ML-r2SCAN predicts that Lu4Ga3Ge (R3) has a D(EF) of 0.491 per eV per atom. ML-r2SCAN predicts that Bi4AlMg3Sr2 (P-4m2) has an imaginary part of the dielectric constant due to interband transitions at 0.5 eV of 7.8.